Machine-learning estimates, not calculations

baddeleyite-type HfO2, (Ba_{Hf}–N_{i}) defect complex
functional: surrogate hybrid DFT (HSE06)
E_bind (neutral defects, > 0 is attractive): 3.23 eV